Surrogate-model predictions

crystal; space group; system; functional; migration barrier [eV]
diamond-cubic Si; -; diffusion of the Ti_Si-V_Si complex, charge state -1; estimated HSE06; 1.83
orthorhombic YF3; -; Sb_i diffusion, charge state +3; ML-predicted HSE06; 1.6
rock-salt MgO; -; Na_i diffusion, charge state +1; ML-predicted HSE06; 1.04
zinc-blende CdTe; -; Sn_i diffusion, charge state +2; ML-HSE06; 0.9
Sc2O3; Ia-3; W migration by the vacancy mechanism, bixbyite, on Sc's site, paired with a vacancy of Sc, charge 0; estimated r²SCAN; 3.37
rutile GeO2; -; Fe_i diffusion, charge state +2; surrogate r²SCAN; 0.67
zinc-blende GaP; -; diffusion of the N_P-V_P complex, charge state +1; ML-predicted r²SCAN; 2.68
Cu2O; Pn-3m; Ag migration by the interstitial mechanism, cuprite, charge +2; surrogate r²SCAN; 0.42
rock-salt ZrN; -; diffusion of the Mn_N-V_N complex; estimated r²SCAN; 3.85
wurtzite GaN; -; Zr_i diffusion, charge state +2; ML-estimated HSE06; 1.81
3C-SiC; -; diffusion of the Cu_Si-V_Si complex, charge state +1; ML-estimated HSE06; 4.63
fluorite-type CaF2; -; N_i diffusion, charge state -3; estimated r²SCAN; 1.63
wurtzite BeO; -; Sb_i diffusion, charge state -1; estimated r²SCAN; 1.45
ZrO2; P42/nmc; vanadium migration by the interstitial mechanism, tetragonal, charge +5; ML-r²SCAN; 2.37
β-Si3N4; -; diffusion of the Se_N-V_N complex, charge state +2; ML-estimated r²SCAN; 5.12
zinc-blende ZnTe; -; Hf_i diffusion, charge state +4; ML-estimated r²SCAN; 1.59